Machine-learning estimates, not calculations

[estimated r2SCAN+rVV10] TbMg(100) [Pm3̄m] on a Cu₂ZnSnSe₄(100) [I4̄] substrate (remark: this method failed a lab check: work of separation): work of interfacial separation = 3.17 J/m2
[estimated r2SCAN+rVV10] YIr₂(110) [Fd3̄m] on a Cs₂TeCl₆(110) [Fm3̄m] substrate (remark: this method failed a lab check: work of separation): work of interfacial separation = 1.42 J/m2
[estimated r2SCAN+rVV10] YCu₅(112̄1) [P6/mmm] on an In₂Ge₂O₇(110) [C2/m] substrate (remark: this method failed a lab check: work of separation): work of interfacial separation = 2.11 J/m2
[estimated r2SCAN+rVV10] Hf(0001) [P6₃/mmc] on a ZnS(100) [F4̄3m] substrate (remark: this method failed a lab check: work of separation): work of interfacial separation = 2.66 J/m2
[estimated r2SCAN+rVV10] P63/mmc Nb4AlC3(0001) on P-421m BaS3(100) (remark: this method failed a lab check: work of separation): work of interfacial separation = 3.87 J/m2
[estimated r2SCAN+rVV10] W(110) [Im3̄m] on a LaGaO₃(001) [Pnma] substrate (remark: this method failed a lab check: work of separation): work of interfacial separation = 2.39 J/m2
[estimated r2SCAN+rVV10] B₁₃C₂(0001) [R3̄m] on a MgO₂H₂(0001) [P3̄m1] substrate (remark: this method failed a lab check: work of separation): work of interfacial separation = 0.4 J/m2
[estimated r2SCAN+rVV10] LaSF(001) [P4/nmm] on a ZnSe(100) [F4̄3m] substrate: work of interfacial separation = 0.85 J/m2
[estimated r2SCAN+rVV10] Pnma ZrPtGe(001) on Pm-3m AuZn(111): work of interfacial separation = 2.62 J/m2
[estimated r2SCAN+rVV10] LaZn₅(101̄0) [P6/mmm] on a Rb₂Se(110) [Fm3̄m] substrate (remark: this method failed a lab check: work of separation): work of interfacial separation = 0.91 J/m2
[estimated r2SCAN+rVV10] CrB(111) [Cmcm] on a ZrRu(100) [Pm3̄m] substrate: work of interfacial separation = 4.48 J/m2
[estimated r2SCAN+rVV10] Sc₄C₃(110) [I4̄3d] on a PbSe(100) [Fm3̄m] substrate: work of interfacial separation = 1.9 J/m2
[estimated r2SCAN+rVV10] MgB₇(010) [Imma] on an AlInAs₂(112) [P4̄m2] [zincblende (110)] substrate: work of interfacial separation = 2.54 J/m2
[estimated r2SCAN+rVV10] Hf₃Si₂(110) [P4/mbm] on a TiAl(101) [P4/mmm] substrate: work of interfacial separation = 3.77 J/m2
[estimated r2SCAN+rVV10] CaCN₂(011̄2) [R3̄m] on a KH(100) [Fm3̄m] substrate: work of interfacial separation = 0.3 J/m2
[estimated r2SCAN+rVV10] K-ended KMgF₃(001) covered by Cu(001) (remark: this method failed a lab check: a work of adhesion's change between two substrates): work of separation (WoS) = 0.3 J/m2
[estimated r2SCAN+rVV10] PbF₂(111) covered by RuAl(110) (remark: this method failed a lab check: a work of adhesion's change between two substrates): work of separation (WoS) = 0.98 J/m2